Surrogate-model predictions

According to ML-DFT-HSE06, a complex of Mn in an interstitial position and a substitutional K impurity at the C site in 4H-SiC (remark: shallow levels aren't counted) has a (+/2+) charge transition level above the VBM of 0.8 eV.
At the estimated DFT-HSE06 level, Hf on Al's site next to S on O's site in alpha-Al2O3 (R-3c) (remark: shallow levels aren't counted) shows a (2+/3+) charge transition level below the CBM of 6.83 eV.
According to estimated DFT-HSE06, a complex of vanadium in an interstitial position and a substitutional Sc impurity at the Hf site in polar orthorhombic HfO2 (No. 29) has a binding energy (Sc(Hf)[-] + vanadium(i)[2-] -> (Sc(Hf)-vanadium(i))[3-], positive means attraction) of -0.03 eV.